Machine-learning estimates:

formula; space group; system; theory; remark; result
triclinic K2Li2ZrTe4; P1, triclinic; -; ML-r2SCAN; -; predicted energy gap 1.72 eV
cubic MnSe(100) on hexagonal SrP(10-10); -; -; ML-r2SCAN+rVV10 with HSE06 band edges; -; valence band offset of MnSe with respect to SrP -0.43 eV
AgTaO3/LaGa0.5Sc0.5O3, (001) orientation, at the in-plane lattice constant of SrTiO3; -; -; an ML model of a dielectric-dependent hybrid with spin–orbit coupling; this method failed a lab check; valence band offset of AgTaO3 with respect to LaGa0.5Sc0.5O3 0.76 eV
monoclinic Sb3AsSe6; P21/m, monoclinic; (10-2) facet, from the bulk band edges; ML-HSE06; -; E_vac − E_VBM 5.01 eV
Ir(111)/Sc2O3(110) interface; -; -; ML-r2SCAN+rVV10; this method failed a lab check; interfacial cleavage energy 1.48 J/m2
triclinic Sc3Mn7Rh14WO34; P-1, triclinic; -; ML-r2SCAN+U; -; effective mass of a hole (m*h) 7.6 m0
rhombohedral MgIn3AsSe4; R3m, rhombohedral; selenium vacancy; ML-HSE06; further charges may be stable; (+1/0) thermodynamic transition level above the valence band edge 0.54 eV
VCoSi on ZnS(110); -; -; ML-r2SCAN with HSE06 band edges; this method failed a lab check; ΦBn 1.40 eV